Compound & Space group & Method & Elastic tensor component C13 [GPa] \\
\hline
CsRbHf₆O₁₃ & No. 8 & ML-r2SCAN & 68 \\
Ta7VB4C6 & Fddd & ML-r2SCAN & 172 \\